Neural-network predictions for possibly hypothetical materials (not calculations):

1. monoclinic Ca2GdSbO6 (No. 14), (11-3) slab: ML-DFT-r2SCAN E_surf 1.30 J/m2
2. monoclinic Ni3As2 (No. 12), (100) slab: ML-DFT-r2SCAN E_surf 0.85 J/m2
3. orthorhombic Mg2TaO3 (No. 71), (101) slab: ML-DFT-r2SCAN E_surf 1.28 J/m2
4. hexagonal ZnSc4N3 (No. 194), (0001) slab: ML-DFT-r2SCAN E_surf 1.45 J/m2
5. cubic Sr16Cu15Cd (No. 225), (100) slab: ML-DFT-r2SCAN E_surf 0.49 J/m2
6. cubic GeMg2 (No. 205), (110) slab: ML-DFT-r2SCAN E_surf 0.85 J/m2
7. CaYRu2In4 (Amm2), (110) surface: ML-DFT-r2SCAN E_surf 1.05 J/m2
8. tetragonal Mg2SbBr (No. 122), (110) slab: ML-DFT-r2SCAN E_surf 0.32 J/m2